Estimates for ideal, clean interfaces

## P63/mmc Lu(0001) on R-3m HgIn(01-12)
ML-predicted r2SCAN+rVV10 results
work of separation: 2.46 J m⁻²

## Sc2C(0001) deposited on Ti4O5(101)
ML-predicted r2SCAN+rVV10 results
work of separation: 2.75 J m⁻²

## P6/mmm VB2(10-11) on F-43m BAs(110)
ML-predicted r2SCAN+rVV10 results
remark: this method failed a lab check: work of separation
work of separation: 1.95 J m⁻²

## BaMg2P2(0001) deposited on Sb2Te3(0001)
ML-predicted r2SCAN+rVV10 results
work of separation: 0.55 J m⁻²

## CrO2(100) deposited on TmOI(001)
ML-predicted r2SCAN+rVV10 results
remark: this method failed a lab check: work of separation
work of separation: 0.28 J m⁻²

## CsS(101) deposited on SiO2(100) [I-42d]
ML-predicted r2SCAN+rVV10 results
work of separation: 0.77 J m⁻²

## P4mm BaTiO3(100) on R-3m CaGa2As2(10-14)
ML-predicted r2SCAN+rVV10 results
work of separation: 1.14 J m⁻²

## Fd-3m TiW(100) [bcc (100)] on Cmcm YGe(111)
ML-predicted r2SCAN+rVV10 results
work of separation: 2.84 J m⁻²

## ZrC(100) deposited on tetragonal GeO2(100)
ML-predicted r2SCAN+rVV10 results
remark: this method failed a lab check: work of separation
work of separation: 1.14 J m⁻²

## WSi2(101) deposited on Na(100)
ML-predicted r2SCAN+rVV10 results
work of separation: 1.53 J m⁻²

## Ta2C(10-10) deposited on TiAl3(001)
ML-predicted r2SCAN+rVV10 results
work of separation: 5.28 J m⁻²

## ZrTe5(010) deposited on AlB2-type YSi2(10-11)
ML-predicted r2SCAN+rVV10 results
work of separation: 0.46 J m⁻²

## GaP(100) deposited on CdP2(100)
ML-predicted r2SCAN+rVV10 results
work of separation: 1.6 J m⁻²

## Ru7B3(10-10) deposited on hexagonal CdSe(11-20)
ML-predicted r2SCAN+rVV10 results
remark: this method failed a lab check: work of separation
work of separation: 1.79 J m⁻²

## P4/mmm MnAl(001) on P63/mmc Pt2Si3(10-10)
ML-predicted r2SCAN+rVV10 results
work of separation: 3.05 J m⁻²

## CdAs2(100) deposited on trigonal SiO2(10-10)
ML-predicted r2SCAN+rVV10 results
work of separation: 1.3 J m⁻²

## ZrTe(10-11) deposited on K2S(111)
ML-predicted r2SCAN+rVV10 results
remark: this method failed a lab check: work of separation
work of separation: 0.6 J m⁻²

## Tm(10-10) deposited on P(010)
ML-predicted r2SCAN+rVV10 results
remark: this method failed a lab check: work of separation
work of separation: 2.54 J m⁻²

## Li(111) deposited on LaGa2(0001)
ML-predicted r2SCAN+rVV10 results
work of separation: 2.15 J m⁻²

## Im-3m K(110) on Fd-3m YIr2(100)
ML-predicted r2SCAN+rVV10 results
work of separation: 1.38 J m⁻²

## Ti(0001) deposited on YB2(10-10)
ML-predicted r2SCAN+rVV10 results
work of separation: 5.74 J m⁻²

## ScAlN2(100) [wurtzite (11-20)] deposited on RbLuO2(0001)
ML-predicted r2SCAN+rVV10 results
work of separation: 0.62 J m⁻²

## KBr(110) deposited on OsSi(110)
ML-predicted r2SCAN+rVV10 results
work of separation: 0.7 J m⁻²

## I4/mcm CuAl2(211) on P63/mmc Re(0001)
ML-predicted r2SCAN+rVV10 results
work of separation: 4.23 J m⁻²

## Fm-3m NaCl(100) on F-43m CdSe(100)
ML-predicted r2SCAN+rVV10 results
work of separation: 0.26 J m⁻²

## Lu(10-10) deposited on SrBr2(110)
ML-predicted r2SCAN+rVV10 results
remark: this method failed a lab check: work of separation
work of separation: 0.82 J m⁻²

## MgPd(110) deposited on Ti5Si4(001)
ML-predicted r2SCAN+rVV10 results
work of separation: 2.39 J m⁻²

## Cmcm ScGe2(021) on Pm-3m TiRu(111)
ML-predicted r2SCAN+rVV10 results
work of separation: 4.11 J m⁻²

## P4/nmm PrOCl(001) on Pnma PbCl2(100)
ML-predicted r2SCAN+rVV10 results
work of separation: 0.33 J m⁻²

## K2Se3(110) deposited on ZrS2(0001)
ML-predicted r2SCAN+rVV10 results
work of separation: 0.31 J m⁻²

## Ca(110) deposited on BiOI(001)
ML-predicted r2SCAN+rVV10 results
remark: this method failed a lab check: work of separation
work of separation: 0.75 J m⁻²

## Ca(001)/rock salt-structured TaN(001)
ML-predicted r2SCAN+rVV10 results
remark: this method has passed no lab check, and failed one on pairs that react
work of separation: 1.46 J m⁻²